Estimated by a model fitted to DFT

bulk 2H-WS2, substitutional K on the W site as a nearest neighbour of a single S vacancy / ML-estimated HSE06 / binding energy (positive if they attract) (K_W(-2) + v_S(0) → K_W–v_S(-2)): 1.45 eV
ZB InP, single Fe interstitial directly beside one B atom in place of a host In atom / ML-predicted HSE06 / pair binding energy for a Fermi level at the conduction band's bottom: 0.22 eV
HfO2 (space group Pca21), K substituting for Hf and K substituting for Hf on neighbouring sites / surrogate HSE06 (remark: shallow levels aren't counted) / -2/-4 thermodynamic level (from VBM): 2.12 eV
ZnO (space group P63mc), Sc on interstitial sites in charge state +1, wurtzite / ML-r2SCAN / migration enthalpy: 0.96 eV